These calculated values have been blurred a little, so none is exact

* monoclinic HfO2 [P21/c], Ti_Hf-F_i complex: approximate HSE06 (remark: Ti_Hf–F_i can rearrange into a lower defect; F_i can rearrange into a lower defect) association energy for Ti_Hf(0) + F_i(-1) → Ti_Hf–F_i(-1) 0.3 eV
* wurtzite GaN [P63mc], Ca on Ga's site next to Si on Ga's site: approximate HSE06 E_B (neutral) 3.26 eV
* 4H-SiC, complex of chlorine on the carbon site and phosphorus on the silicon site: approximate HSE06 binding energy with pair and constituents neutral 1.49 eV
* α-Al2O3, Cl at an O site beside C on the O site: approximate HSE06 (remark: the host may rearrange around C_O–Cl_O(+3)) stabilization energy of the pair in C_O(+2) + Cl_O(+1) → C_O–Cl_O(+3) -0.4 eV